# Output of a DFT surrogate for known or invented materials

[ML-HSE] VGeAs [C2/m]: ΔEf = -0.28 eV atom⁻¹
[ML-r²SCAN] Ac5Te2O12 [C2/m]: shear modulus = 44.0 GPa
[ML-r2SCAN with HSE06 band edges] NbSn2 on SiGe(001) (remark: this method failed a lab check): n-type barrier height = 0.70 eV
[ML-r²SCAN] CaYFe4Ge4 [Cmmm] (remark: without LO-TO splitting): ω_max(Γ) = 286 cm-1
[ML-r2SCAN+rVV10] ZrSiTe/ML ZrS2 contact: rigid work of separation = 0.26 J/m²
[ML-r²SCAN] CaGe3 [P63/mmc], (0001) surface: surface energy γ = 0.48 J/m²
[ML-r²SCAN] hexagonal Al3 Mg3 Ni1 Si2 [P-62m]: shear modulus = 57 GPa
[ML-r²SCAN] tetragonal La10 Se19 [P4_2/n], (100) face, from the bulk band edges: E_vac − E_VBM = 4.51 eV
[ML-r²SCAN] rhombohedral B36 Mg8 Rh1 Ti9 [R-3m]: bulk modulus K = 204 GPa
[ML-r2SCAN with HSE06's shift] a-Ag–Ge–As (25 at.% Ag, 29 at.% Ge and 46 at.% As) (remark: a learned potential made the glass; this method failed a lab check): predicted Tauc bandgap Eg = 0.37 eV
[ML-r2SCAN and r2SCAN+rVV10] Nb2O5 [Pnma]: εs = 22.0
[ML-GGA-PBEsol] orthorhombic B1 C1 V2 [Cmcm], (101) face: WF = 4.56 eV